# Output of a DFT surrogate for known or invented materials (not first-principles results)

We ran ML-r2SCAN on Lu5B9O21(010) surface (P2/c) and found that its γ_surf is 1.20 J/m2. When Sc3SnN2(10-11) surface (P63/mmc) is calculated with ML-r2SCAN+rVV10, the γ_surf is 1.73 J/m2. When Sc5BaNi4(310) surface (P4/m) is calculated with ML-r2SCAN, the γ_surf is 0.97 J/m2. When Pa2Ta4Mn2C2O3(001) surface (P21/m) is calculated with ML-PBEsol, the γ_surf is 1.67 J/m2.